ML estimates for materials that may not exist (not calculations).

ML-HSE06+SOC predicts that the SiGe (Ge content 93.75%)–Si0.0625Ge0.84375Sn0.09375 heterointerface, strained to GaAs (001) (remark: this method failed a lab check) has a valence-band edge of Si0.0625Ge0.9375 above that of Si0.0625Ge0.84375Sn0.09375 of -0.21 eV.
ML-HSE06+SOC gives the In0.0625Al0.75Ga0.1875As0.75P0.25–InAlP (In content 31.25%) heterointerface, strained to AlP0.8125Sb0.1875 (001) (remark: this method failed a lab check) a valence-band edge of In0.0625Al0.75Ga0.1875As0.75P0.25 above that of In0.3125Al0.6875P of 0.39 eV.
ML-HSE06+SOC gives the GaSb–In0.6875Ga0.3125As0.5625Sb0.4375 heterointerface, strained to In0.54Al0.46As (001) (remark: this method failed a lab check) a valence-band edge of GaSb above that of In0.6875Ga0.3125As0.5625Sb0.4375 of 0.27 eV.
ML-HSE06+SOC predicts that the AlAsSb (Sb content 50%)–Al0.625Ga0.375As0.6875Sb0.3125 heterointerface, strained to GaAs (110) (remark: this method failed a lab check) has a valence-band edge of AlAs0.5Sb0.5 above that of Al0.625Ga0.375As0.6875Sb0.3125 of 0.00 eV.
ML-HSE06+SOC gives the Al0.9375Ga0.0625As0.375Sb0.625–InAs heterointerface, strained to GaSb (001) (remark: this method failed a lab check) a valence-band edge of Al0.9375Ga0.0625As0.375Sb0.625 above that of InAs of 0.11 eV.
ML-HSE06+SOC predicts that CdS0.625Se0.375/Zn0.625Cd0.375Se0.375Te0.625 on ZnTe(001) (remark: this method failed a lab check) has a valence-band edge of CdS0.625Se0.375 above that of Zn0.625Cd0.375Se0.375Te0.625 of -0.81 eV.
ML-HSE06+SOC gives the Si0.75Ge0.125Sn0.125–GeSn (Sn content 6.25%) heterointerface, strained to Si0.5Ge0.5 (001) (remark: this method failed a lab check) a valence-band edge of Si0.75Ge0.125Sn0.125 above that of Ge0.9375Sn0.0625 of -0.58 eV.
ML-HSE06+SOC gives the InGaAs (In content 25%)–GaAsSb (Sb content 6.25%) heterointerface, strained to Al0.25Ga0.75As (001) (remark: this method failed a lab check) a valence-band edge of In0.25Ga0.75As above that of GaAs0.9375Sb0.0625 of -0.01 eV.
ML-HSE06+SOC gives the InAlP (In content 87.5%)–InGaP (In content 37.5%) heterointerface, strained to GaAs (001) (remark: this method failed a lab check) a valence-band edge of In0.875Al0.125P above that of In0.375Ga0.625P of 0.04 eV.
ML-HSE06+SOC gives ZnS0.5Te0.5/Al0.8125Ga0.1875As on GaAs(001) (remark: this method failed a lab check) a valence-band edge of ZnS0.5Te0.5 above that of Al0.8125Ga0.1875As of 0.00 eV.
ML-HSE06+SOC gives Cd0.75Mg0.25S/In0.625Al0.375As on InP(001) (remark: this method failed a lab check) a valence-band edge of Cd0.75Mg0.25S above that of In0.625Al0.375As of -1.43 eV.
ML-HSE06+SOC gives GaSb/In0.1875Al0.375Ga0.4375Sb on In0.4375Al0.5625Sb(001) (remark: this method failed a lab check) a valence-band edge of GaSb above that of In0.1875Al0.375Ga0.4375Sb of 0.23 eV.
ML-HSE06+SOC gives Al0.125Ga0.875As0.375Sb0.625/In0.1875Al0.8125As0.9375Sb0.0625 on In0.375Ga0.625As(001) (remark: this method failed a lab check) a valence-band edge of Al0.125Ga0.875As0.375Sb0.625 above that of In0.1875Al0.8125As0.9375Sb0.0625 of 0.90 eV.
ML-HSE06+SOC predicts that the InGaAs (In content 56.25%)–In0.4375Al0.5625As0.875P0.125 heterointerface, strained to InP (001) (remark: this method failed a lab check) has a valence-band edge of In0.5625Ga0.4375As above that of In0.4375Al0.5625As0.875P0.125 of 0.32 eV.
ML-HSE06+SOC predicts that the GaAs–InAlP (In content 75%) heterointerface, strained to Zn0.75Cd0.25Te (001) (remark: this method failed a lab check) has a valence-band edge of GaAs above that of In0.75Al0.25P of 0.60 eV.
ML-HSE06+SOC gives the In0.75Ga0.25As0.875Sb0.125–InAlP (In content 81.25%) heterointerface, strained to In0.375Al0.625As (001) (remark: this method failed a lab check) a valence-band edge of In0.75Ga0.25As0.875Sb0.125 above that of In0.8125Al0.1875P of 0.85 eV.
ML-HSE06+SOC gives MgSe0.5Te0.5/ZnS0.5Se0.4375Te0.0625 on Ge(110) (remark: this method failed a lab check) a valence-band edge of MgSe0.5Te0.5 above that of ZnS0.5Se0.4375Te0.0625 of 0.41 eV.
ML-HSE06+SOC predicts that In0.0625Ga0.9375As/In0.5Al0.5As0.75Sb0.25 on Ge(110) (remark: this method failed a lab check) has a valence-band edge of In0.0625Ga0.9375As above that of In0.5Al0.5As0.75Sb0.25 of -0.34 eV.
ML-HSE06+SOC gives the InGaAs (In content 12.5%)–In0.125Al0.125Ga0.75As0.8125Sb0.1875 heterointerface, strained to Si0.75Ge0.25 (001) (remark: this method failed a lab check) a valence-band edge of In0.125Ga0.875As above that of In0.125Al0.125Ga0.75As0.8125Sb0.1875 of -0.23 eV.
ML-HSE06+SOC predicts that the In0.5Al0.5As0.6875Sb0.3125–InAsP (P content 62.5%) heterointerface, strained to InP (001) (remark: this method failed a lab check) has a valence-band edge of In0.5Al0.5As0.6875Sb0.3125 above that of InAs0.375P0.625 of 0.40 eV.
ML-HSE06+SOC predicts that GaAs0.1875Sb0.8125/AlSb on GaAs(001) (remark: this method failed a lab check) has a valence-band edge of GaAs0.1875Sb0.8125 above that of AlSb of 0.31 eV.
ML-HSE06+SOC gives In0.4375Al0.25Ga0.3125As0.375P0.625/In0.25Al0.125Ga0.625P on InP(001) (remark: this method failed a lab check) a valence-band edge of In0.4375Al0.25Ga0.3125As0.375P0.625 above that of In0.25Al0.125Ga0.625P of -0.06 eV.
ML-HSE06+SOC predicts that In0.5Ga0.5Sb/In0.1875Al0.8125Sb on InAs(001) (remark: this method failed a lab check) has a valence-band edge of In0.5Ga0.5Sb above that of In0.1875Al0.8125Sb of 0.45 eV.
ML-HSE06+SOC predicts that the InGaAs (In content 43.75%)–AlSb heterointerface, strained to InAs (001) (remark: this method failed a lab check) has a valence-band edge of In0.4375Ga0.5625As above that of AlSb of -0.03 eV.